This document contains no calculations or measurements, only machine-learned estimates of what each named method would give. Some random noise has been added.

Evaluating the film-substrate work of separation (including relaxation, with the impurity remaining on the surface where it is more stable) for the Ag(111)/ζ-Fe2N-type W2C(101) stack with 1.3e15 atoms/cm² of Si between the layers (remark: this method has passed no lab check, and failed one on pairs that react) with surrogate r2SCAN+rVV10 gives 1.80 J/m².
Surrogate r2SCAN+rVV10 predicts the work of separation after relaxation for Fe(110) bonded to rock salt-type HfC(001) with 5.3 atoms of Cl per square nanometre in between (remark: this method has passed no lab check, and failed one on pairs that react) to be 0.5 J/m².
In surrogate r2SCAN, the relaxed separation work associated with IrO2(100) (rutile structure) covered first with H at a coverage of 0.67 ML and then with AgMg(110) (remark: not checked against measurements) is about 2.4 J/m2.
[surrogate r2SCAN] The impurity-modified work of separation for Pd(001) on rutile-type IrO2(110) with 8.0e14 atoms/cm² of Cl trapped beneath the film (remark: not checked against measurements) is 0.7 J/m2.
The work of separation for an interface holding C at a coverage of 1/3 ML between V(110) and Hf-ended orthorhombic perovskite-type SrHfO3(101) (remark: this method failed a lab check: a work of adhesion's change between two substrates), according to surrogate r2SCAN+rVV10, is about 1.8 J/m².
